Properties predicted by machine learning for real and hypothetical materials:

compound, space group, functional, remark, result
Cs2RbScCl6, No. 3, ML-r2SCAN+rVV10, -, E_f -2.45 eV/atom
rhombohedral LiPb(10-11)/monoclinic Pd7Se2(100) interface, -, ML-r2SCAN+rVV10, this method failed a lab check, work of separation per unit area 2.33 J m⁻²